ordered Zr0.25Hf0.75N (Pm-3m), Hf and Zr on each other's sites, charge: 0 by ML-r²SCAN -> energy to exchange two nearby atoms -0.2 eV